These notes report only estimates from a machine-learned model of what the named methods would give, not calculations or measurements. Some random noise has been added.

For a system consisting of a defect pair in SnO2 with the Zn_Sn substitutional defect next to interstitial Ag, the estimated HSE06 neutral-pair binding energy (positive when the pair is more stable than its separate neutral parts) is about 3.96 eV.
Going by estimated HSE06, the binding energy for substitutional Sb on the Sn site in the first coordination shell of Nb occupying one Sn site in SnO (remark: all defects neutral) should be about -0.1 eV.
Estimated HSE06 defect-pair binding energy (all species neutral, positive for attraction) for one Nb atom in an interstitial position and Ni on the Sn sublattice on neighbouring sites in SnO2 (P42/mnm): 5.78 eV.
Based on estimated HSE06, the neutral complex binding energy for the nearest-neighbour configuration of one Nb atom in an interstitial position and Re substituting for La in LaAlO3 (R-3c) is estimated at about 7.3 eV.
As for the Be-on-La substitution with Si at a site normally held by O as its nearest neighbour in hexagonal La2O3, the neutral complex binding energy with estimated HSE06 comes out at 3.05 eV.
